At the ML-r2SCAN with HSE06 band edges level, Ta on Ba's site in Ba2CoTaO6 in Fm-3m (in the growth that favours it most) (remark: further charges may be stable) shows an E_form (E_F at midgap) of 3.55 eV. According to an ML model of the study of a defect (r2SCAN, against HSE06's band edges), interstitial H in Cu2BeSiTe4 in Pmn21 (remark: further charges may be stable) has an energy of formation of the defect with the Fermi energy at the gap centre, in the growth limit that favours it of 1.40 eV. According to an ML model of the study of a defect (r2SCAN+rVV10, against HSE06's band edges), an interstitial hydrogen atom (H_i) in monoclinic Cu2HgSiTe3S in Cm (remark: further charges may be stable) has an energy of formation of the defect with the Fermi energy at the gap centre, in the growth limit that favours it of 1.60 eV. At the ML-r2SCAN with HSE06 band edges level, Dy on Sr's site in Sr2Al2O5 in Ima2 (in the growth that favours it most) (remark: further charges may be stable) shows an E_form (E_F at midgap) of -0.72 eV. At the ML model of the study of a defect (r2SCAN, against HSE06's band edges) level, Ru on Ge's site in GeHfS4 in I-4 (remark: further charges may be stable) shows an energy of formation of the defect with the Fermi energy at the gap centre, in the growth limit that favours it of 2.00 eV. According to ML-r2SCAN with HSE06 band edges, a sulfur vacancy defect (Vac_S) in orthorhombic Zn2SiS2 in Pmn2_1 (optimal growth conditions for forming the defect) (remark: further charges may be stable) has an E_form (E_F at midgap) of 2.04 eV. At the ML-r2SCAN+rVV10 with HSE06 band edges level, an antimony-on-germanium substitution (Sb_Ge) in orthorhombic Ba3GeO in Pnma (optimal growth conditions for forming the defect) (remark: further charges may be stable) shows an E_form (E_F at midgap) of 0.06 eV. According to an ML model of the study of a defect (r2SCAN, against HSE06's band edges), a phosphorus-on-silicon substitution (P_Si) in hexagonal silicon carbide (SiC) in P6_3mc (remark: further charges may be stable) has an energy of formation of the defect with the Fermi energy at the gap centre, in the growth limit that favours it of 0.05 eV. At the ML model of the study of a defect (r2SCAN+rVV10, against HSE06's band edges, with one trapped carrier's self-interaction removed) level, Ag on Sb's site in SbO2F in P21/c (remark: further charges may be stable) shows an energy of formation of the defect with the Fermi energy at the gap centre, in the growth limit that favours it of 5.54 eV. At the ML model of the study of a defect (r2SCAN, against HSE06's band edges) level, an aluminum-on-titanium substitution (Al_Ti) in triclinic barium hexatitanate (BaTi6O13) in P-1 (remark: further charges may be stable) shows an energy of formation of the defect with the Fermi energy at the gap centre, in the growth limit that favours it of 0.54 eV. According to ML-r2SCAN+rVV10 with HSE06 band edges, a copper-on-barium substitution (Cu_Ba) in orthorhombic BaB2Se4 in Cccm (optimal growth conditions for forming the defect) (remark: further charges may be stable) has an E_form (E_F at midgap) of 1.35 eV. At the ML-r2SCAN+rVV10 with HSE06 band edges level, a gold vacancy defect (Vac_Au) in triclinic AuAlTe2 in P1 (optimal growth conditions for forming the defect) (remark: further charges may be stable) shows an E_form (E_F at midgap) of 0.09 eV.